## CuScS2(11-20)/B2O3(01-11) heterojunction
ML-r2SCAN+rVV10 with HSE06 band edges results
conduction offset (film less substrate): -2.6 eV